{"formula": "film of La2Zr2O7 (110) on Mg2Ge (110)", "xc": "ML-r²SCAN+rVV10 with HSE06 band edges", "conduction band step from the substrate to the film [eV]": 1.19}
{"formula": "film of BaAgP (10-10) on AlAs (110)", "xc": "ML-r²SCAN+rVV10 with HSE06 band edges", "conduction band step from the substrate to the film [eV]": -0.06}
{"formula": "film of CaTe (100) on MgTi2O5 (110)", "xc": "ML-r²SCAN+rVV10 with HSE06 band edges", "conduction band step from the substrate to the film [eV]": 0.95}
{"formula": "F-43m InP(110) on P63/mmc AgCoO2(0001)", "xc": "ML-r²SCAN+rVV10 with HSE06 band edges", "conduction band step from the substrate to the film [eV]": -1.16}
{"formula": "film of SrCN2 (01-12) on Ba3Nb2O8 (01-12)", "xc": "ML-r²SCAN+rVV10 with HSE06 band edges", "conduction band step from the substrate to the film [eV]": -0.07}
{"formula": "P4/nmm LaSF(001) on F-43m ZnSe(110)", "xc": "ML-r²SCAN+rVV10 with HSE06 band edges", "conduction band step from the substrate to the film [eV]": -1.35}
{"formula": "film of Li2Se (110) on AgGaTe2 (103)", "xc": "ML-r²SCAN+rVV10 with HSE06 band edges", "conduction band step from the substrate to the film [eV]": 1.27}
{"formula": "film of Na2Se (111) on GaAs (110)", "xc": "ML-r²SCAN+rVV10 with HSE06 band edges", "conduction band step from the substrate to the film [eV]": 1.64}